{"compound": "orthorhombic V2RhRu5", "space_group": "Amm2", "method": "ML-r2SCAN", "plasma frequency [eV]": 4.94}
{"compound": "trigonal TiRhTe2", "space_group": "P-3m1", "method": "ML-r2SCAN", "r2SCAN plasma frequency [eV]": 3.19}
{"compound": "BaAg5As2", "space_group": "Immm", "method": "ML-r2SCAN", "plasma frequency [eV]": 3.55}
{"compound": "orthorhombic Sc3RhO2", "space_group": "Cmmm", "method": "ML-r2SCAN", "r2SCAN plasma frequency [eV]": 3.92}
{"compound": "orthorhombic Y6Ag5Fe", "space_group": "Cmmm", "method": "ML-r2SCAN", "plasma frequency [eV]": 3.43}
{"compound": "monoclinic Y2WMnSi2C", "space_group": "Cm", "method": "ML-r2SCAN", "plasma frequency [eV]": 1.95}
{"compound": "monoclinic La2YGa2", "space_group": "C2/m", "method": "ML-r2SCAN", "plasma frequency [eV]": 1.75}
{"compound": "orthorhombic Ba2GaGe3", "space_group": "Fmmm", "method": "ML-r²SCAN, from the Fermi surface", "⟨ħω_p⟩ [eV]": 3.67}